ML-r²SCAN predicts that intermetallic Mg3Zn2Ga(010) (Cmmm, No. 65) has a work function of 3.92 eV.

ML-r²SCAN predicts that intermetallic ScTiRh4(30-31) (P63mc, No. 186) has a work function of 4.24 eV.

ML-r²SCAN predicts that a (100)-oriented surface of thallium silver oxide TlAgO2 (I4/mmm, No. 139) has a work function of 5.44 eV.

ML-r²SCAN gives intermetallic AuPdGa(001) (Pnma, No. 62) a work function of 4.66 eV.

ML-r2SCAN+D4 predicts that a (01-11)-oriented surface of tin ditelluride (SnTe2) (P-3m1, No. 164) has a work function of 5.12 eV.

ML-r²SCAN gives intermetallic Y4Ti2PdRu7(02-21) (R-3, No. 148) a work function of 3.46 eV.

ML-r²SCAN predicts that the (11-20) surface of W4N8H7 (R3m) has a work function of 4.11 eV.

ML-r²SCAN predicts that Sn2Ge2As3Se(10-14) (R-3m, No. 166) has a work function of 4.63 eV.

ML-r²SCAN gives a (11-2)-oriented surface of chromium aluminum silicide Cr2Al3Si2 (C2/m, No. 12) a work function of 4.40 eV.

ML-r2SCAN+rVV10 gives the (20-1) surface of Sc4TaN5 (C2/m) a work function of 2.27 eV.

ML-r²SCAN gives intermetallic CaSc6(010) (C2/c, No. 15) a work function of 3.17 eV.

ML-r2SCAN+rVV10 gives the (10-10) surface of RbMo3Ce3 (P63/m) a work function of 2.31 eV.